Rough figures, taken from calculations and perturbed at random

crystal & system & method & remark & complex binding energy, C_O(+5) + F_i(-1) → C_O–F_i(+4) [eV] \\
\hline
monoclinic ZrO2 & C at an O site paired with a F atom at an interstitial site & approximate HSE06 & C_O–F_i(+4) can rearrange into a lower defect; C_O–F_i can rearrange into a lower defect; F_i can rearrange into a lower defect & 2.02 \\